Properties predicted by machine learning for materials that may not exist (not first-principles results):

ML-r²SCAN and r²SCAN+rVV10 predicts that Sr2Ca2Mg8As3P5 [No. 15] has a highest polar longitudinal optical phonon frequency of 399 cm-1.

ML-r²SCAN and HSE06 predicts that Y3MgNbAlS9 [No. 173] has a highest polar longitudinal optical phonon frequency of 479 cm-1.

ML-r2SCAN meta-GGA predicts that NaTa(AsO4)2 [No. 12] has a highest polar longitudinal optical phonon frequency of 1021 cm-1.

ML-r2SCAN meta-GGA predicts that Ti2FeNiSb2 [No. 160] has a highest polar longitudinal optical phonon frequency of 337 cm-1.

ML-r²SCAN+rVV10 and r²SCAN predicts that CuH10C10As2Pd2I [No. 5] has a highest polar longitudinal optical phonon frequency of 3125 cm-1.

ML-r2SCAN meta-GGA predicts that Zr3MoS6N2 [No. 12] has a highest polar longitudinal optical phonon frequency of 727 cm-1.

ML-r²SCAN+rVV10 and r²SCAN gives Ga2Se5 [No. 9] a highest polar longitudinal optical phonon frequency of 305 cm-1.

ML-r²SCAN+U and HSE06 predicts that NaEuO3 [No. 62] has a highest polar longitudinal optical phonon frequency of 751 cm-1.

ML-r²SCAN+U and HSE06 predicts that In2CrF5 [P-1] has a highest polar longitudinal optical phonon frequency of 596 cm-1.

ML-r2SCAN meta-GGA predicts that BaAg2GeSe4 [No. 121] has a highest polar longitudinal optical phonon frequency of 286 cm-1.

ML-r²SCAN+U and PBEsol+U gives PaV3O10 [No. 2] a highest polar longitudinal optical phonon frequency of 1044 cm-1.

ML-r2SCAN meta-GGA predicts that ScCuS2 [No. 19] has a highest polar longitudinal optical phonon frequency of 384 cm-1.

ML-r²SCAN+U and HSE06 predicts that TiCF7 [No. 4] has a highest polar longitudinal optical phonon frequency of 1386 cm-1.

ML-r²SCAN+U and HSE06 predicts that CaYMnCoO6 [No. 1] has a highest polar longitudinal optical phonon frequency of 742 cm-1.

ML-r2SCAN meta-GGA predicts that Ag2CdSiS4 [No. 33] has a highest polar longitudinal optical phonon frequency of 537 cm-1.

ML-r²SCAN+rVV10 and r²SCAN predicts that CsNa2Sb [Fm-3m] has a highest polar longitudinal optical phonon frequency of 167 cm-1.